crystal  symmetry  case  method  remark  result
YRh$_{5}$ contact to ZnTe(110)  -  -  ML-r²SCAN with HSE06 band edges  this method failed a lab check  electron barrier 0.94 eV
Hf–Y–Ge–Se glass (19 at.% Hf, 13 at.% Y, 15 at.% Ge and 53 at.% Se)  -  -  ML-r²SCAN+rVV10  a learned potential made the glass  Young's modulus 50.4 GPa
SrCu$_{4}$F$_{12}$  Immm  -  ML-r²SCAN+U  -  plasma frequency 1.89 eV
C$_{13}$H$_{12}$Cl$_{2}$O$_{5}$  Pmc2$_{1}$  neutral H vacancy (V$_{\mathrm{H}}$), H-rich  ML-r²SCAN+rVV10  -  defect formation energy 1.79 eV
SrLi$_{3}$Mg$_{2}$P$_{3}$  P222$_{1}$  temperature: 300  ML-r2SCAN  -  mean lattice thermal conductivity with one isotope of each element at 300 K by the Boltzmann equation in r2SCAN 2.95 W/(m K)
Rb$_{2}$H$_{2}$Se  C2  -  ML-r²SCAN+rVV10  -  shear modulus 7.2 GPa
Li$_{2}$BeC$_{6}$H$_{3}$  P$\bar{3}$c1  -  ML-r2SCAN  -  shear modulus 67 GPa
junction between Al$_{0.625}$In$_{0.375}$P and Ga$_{0.375}$Al$_{0.625}$As, coherently strained to (110)-oriented In$_{0.3125}$Ga$_{0.6875}$P  -  -  ML-HSE06+SOC  this method failed a lab check  hole barrier from the first layer into the second -0.54 eV
MgGeO$_{3}$  C2/c  C substitutional on O (C$_{\mathrm{O}}$), in the growth that favours it most  ML-r²SCAN with HSE06 band edges  further charges may be stable  formation energy with Fermi level in mid gap 4.76 eV
PdReSi  P-62m  Pd and Re on each other's sites, charge: 0  ML-r2SCAN  -  energy to exchange two nearby atoms 0.57 eV
CaMgInSbO$_{6}$  R3  -  ML-HSE06 with spin-orbit coupling where it matters, over all directions  -  mean electron mass 0.36 electron masses
Ba8ZnN2  C2/m  (001) surface  an ML model of the study of adsorption in HSE06+D4 (starting from r²SCAN's structures)  -  adsorption energy of H by HSE06+D4 -0.80 eV
BiScO$_{3}$  Cm  -  ML-r2SCAN  -  static permittivity 27.3
K(110)–InTaO$_{4}$($\bar{1}$11) interface  -  -  ML-r²SCAN+rVV10  this method failed a lab check  work of separation 0.99 J/m²
CuScSnS$_{3}$  Cmc2$_{1}$  -  ML-r2SCAN  -  electronic permittivity by r2SCAN 10.1
BN  P6$_{3}$/mmc  Be substitutional on B (Be$_{\mathrm{B}}$)  ML-PBE0  further charges may be stable  transition level above valence band (0/-1) 1.19 eV
Ca$_{2}$LaGe$_{4}$  Immm  -  ML-r2SCAN  -  bulk modulus 59 GPa
Zn$_{3}$TaN$_{4}$  Pmn2$_{1}$  (010)-oriented surface  ML-PBEsol  -  work function 5.63 eV
Ni$_{4}$PbGe$_{3}$  I4/mcm  (114)-oriented surface  ML-r²SCAN+rVV10  -  work function 4.53 eV
BaSn0.75Ti0.25O3/NaSbO3 on LaGdO3(001)  -  -  an ML model of a dielectric-dependent hybrid+SOC  this method failed a lab check  hole barrier from the first layer into the second 0.17 eV
ordered Li$_{2}$Mg$_{1.5}$Zn$_{1.5}$Cu$_{2}$  Cm  -  ML-vdW-DF-cx  -  energy of formation -0.11 eV per atom
RhSbS3  Pnma  Te on Sb's site, in the growth that favours it most  ML-r²SCAN with HSE06 band edges  further charges may be stable  formation energy with Fermi level in mid gap 0.66 eV
SrTa$_{6}$O$_{16}$  Cm  -  ML-r²SCAN, quasi-harmonic to first order  -  mean linear thermal expansion at 300 K by r2SCAN 4.5 10⁻⁶/K
YMo$_{2}$Al$_{4}$B  I4/mmm  Al–Mo antisite pair, charge: 0  ML-r2SCAN  -  energy to exchange two nearby atoms 1.84 eV